Surrogate-model predictions

Q: What does ML-estimated HSE06 give for a single Fe atom replacing W and substitutional Mg on the W site on neighbouring sites in bulk 2H-WSe2?
A: The binding energy of the complex formed via Fe_W(0) + Mg_W(-1) → Fe_W–Mg_W(-1) is 0.33 eV.

Task: estimate the ML-HSE06 result for sulfur at a nitrogen site paired with the nitrogen vacancy in wurtzite GaN.
Answer: complex binding energy, S_N(+1) + v_N(+1) → S_N–v_N(+2) -0.25 eV

Q: What does surrogate HSE06 give for a nearest-neighbor pair of silicon on the molybdenum site and substitutional phosphorus on the sulfur sublattice in bulk 2H-MoS2?
A: The binding energy with pair and constituents neutral is 0.63 eV.

Task: estimate the ML-predicted HSE06 result for the Mg_Ge-Fe_i complex in rutile GeO2.
Answer: binding energy (positive if they attract) (Fermi level at the conduction band's bottom) 1.13 eV